Compound & Symmetry & Theory & Result \\
\hline
SrAgGe2 & P212121 & ML-r2SCAN, quasi-harmonic to first order & mean linear thermal expansion at 300 K by r2SCAN 16.8 10⁻⁶/K \\
YInO3 & Cccm & ML-DFT (r2SCAN) & mean linear thermal expansion at 300 K 5.8 ppm/K \\
tetragonal Hf₂CuSb₃ & P-4m2 & ML-r2SCAN, quasi-harmonic to first order & mean linear thermal expansion at 300 K by r2SCAN 11.6 10⁻⁶/K \\
orthorhombic ZnPt₂Si & Aem2 & ML-DFT (r2SCAN) & mean linear thermal expansion at 300 K 10.4 ppm/K \\
Cu6Ge5 & C2/c & ML-DFT (r2SCAN) & mean linear thermal expansion at 300 K 17.8 ppm/K \\
orthorhombic Ca₂MgZn₂ & Pbcn & ML-r2SCAN, quasi-harmonic to first order & mean linear thermal expansion at 300 K by r2SCAN 19.6 10⁻⁶/K \\
rhombohedral LaCr₄S₈ & R-3m & ML-r2SCAN, quasi-harmonic to first order & mean linear thermal expansion at 300 K by r2SCAN 9.9 10⁻⁶/K \\
cubic Nb₃Al₂Ti & P4₁32 & ML-DFT (r2SCAN) & mean linear thermal expansion at 300 K 7.1 ppm/K \\
monoclinic Cu₂CoSe₄ & C2/m & ML-r2SCAN, quasi-harmonic to first order & mean linear thermal expansion at 300 K by r2SCAN 16.1 10⁻⁶/K \\
cubic Al₈As₇N & F-43m & ML-DFT (r2SCAN) & mean linear thermal expansion at 300 K 5.0 ppm/K \\
rhombohedral SrCa₂Sc₄O₉ & R32 & ML-r2SCAN, quasi-harmonic to first order & mean linear thermal expansion at 300 K by r2SCAN 10.1 10⁻⁶/K \\
tetragonal Ru₂CoSn & I4/mmm & ML-DFT (r2SCAN) & mean linear thermal expansion at 300 K 9.9 ppm/K \\
tetragonal Ag₂HgGeS₄ & I-42m & ML-r2SCAN+rVV10 & mean linear thermal expansion at 300 K 5.7 ppm/K \\
MgCoIO6 & P312 & ML-DFT (r2SCAN) & mean linear thermal expansion at 300 K 8.1 ppm/K \\
Cu9Hg3Te4 & C2/c & ML-DFT (r2SCAN) & mean linear thermal expansion at 300 K 22.0 ppm/K \\
hexagonal TaN & P-6m2 & ML-r2SCAN, quasi-harmonic to first order & mean linear thermal expansion at 300 K by r2SCAN 4.1 10⁻⁶/K \\
tetragonal Ru₄Zn₃ & I4/mmm & ML-r2SCAN, quasi-harmonic to first order & mean linear thermal expansion at 300 K by r2SCAN 10.2 10⁻⁶/K \\
triclinic Cu₂SiS₃ & P-1 & ML-r2SCAN, quasi-harmonic to first order & mean linear thermal expansion at 300 K by r2SCAN 12.9 10⁻⁶/K \\
Ti6Si3Ni21Sb2 & C2/m & ML-DFT (r2SCAN) & mean linear thermal expansion at 300 K 10.5 ppm/K \\
cubic Ba₆SnO₈ & Fm-3m & ML-r2SCAN, quasi-harmonic to first order & mean linear thermal expansion at 300 K by r2SCAN 12.1 10⁻⁶/K \\
Na3Li3Co2F12 & Ia-3d & ML-r2SCAN, quasi-harmonic to first order & mean linear thermal expansion at 300 K by r2SCAN 28.2 10⁻⁶/K \\
hexagonal Ho₂Ti₃Ga₃Rh₃Au & P6₃/mmc & ML-r2SCAN, quasi-harmonic to first order & mean linear thermal expansion at 300 K by r2SCAN 10.3 10⁻⁶/K \\
rhombohedral Ga₈C₃N₄ & R-3m & ML-DFT (r2SCAN) & mean linear thermal expansion at 300 K 5.5 ppm/K \\
Sc3Ga5O12 & Ia-3d & ML-DFT (r2SCAN) & mean linear thermal expansion at 300 K 9.0 ppm/K \\
wolframite-type GaNbO₄ & - & ML-DFT (r2SCAN) & mean linear thermal expansion at 300 K 6.0 ppm/K \\
rhombohedral Zn₂Fe₃RhO₈ & R-3m & ML-r2SCAN, quasi-harmonic to first order & mean linear thermal expansion at 300 K by r2SCAN 6.2 10⁻⁶/K \\
DyUO4 & I41/amd & ML-r2SCAN, quasi-harmonic to first order & mean linear thermal expansion at 300 K by r2SCAN 8.7 10⁻⁶/K \\
Co2Si & Pnma & ML-DFT (r2SCAN) & mean linear thermal expansion at 300 K 10.5 ppm/K \\
GeSn2O6 & Cc & ML-DFT (r2SCAN) & mean linear thermal expansion at 300 K 3.8 ppm/K \\
tetragonal Hf₈Nb₃Cu₂Rh₃ & I4mm & ML-r2SCAN, quasi-harmonic to first order & mean linear thermal expansion at 300 K by r2SCAN 8.0 10⁻⁶/K \\
olivine-type CaMgGeO₄ & - & ML-DFT (r2SCAN) & mean linear thermal expansion at 300 K 9.3 ppm/K \\
monoclinic BaCa₂U₃O₁₂ & P2₁ & ML-r2SCAN, quasi-harmonic to first order & mean linear thermal expansion at 300 K by r2SCAN 9.5 10⁻⁶/K \\